Machine-learning estimates for real and hypothetical materials

We ran ML-r2SCAN+rVV10 with HSE06 band edges on P6/mmm YCo5(10-10) on R-3c AlF3(10-14) (remark: this method failed a lab check) and found that its n-type SBH is 3.08 eV.